Estimates, from a fitted model

# ML-estimated Debye temperature [K]; ML-estimated thermal conductivity k [W/(m K)]
GaS₂, 266 4.11
AlLa₂Hf, 185 6.9
Rh₂Ga₂TbN, 314 13.9
Y₃Sb₆As₂Pd₁₂, 203 8.6
Ti₂Tm₂Li₂O (I4/mmm, #139), 282 2.07
Au₀.₂Pt₀.₈Te₂, 199 3.22
ZrAgRbTe₃ (Pnma, #62), 147 0.52
As₃LaRh, 299 3.70
In₂Na₂As₃, 214 1.59
Pd₄IrLaSi₂, 267 12.0
CrGeTe₂, 210 3.26
Ti₀.₃₃Fe₂.₆₇, 430 20.5
Si₂PdCu₂, 353 39.6
LuGa2, 282 21.2
Y3Sb2 (P4/mbm), 256 4.03
NbTi₃Sb₈, 322 2.56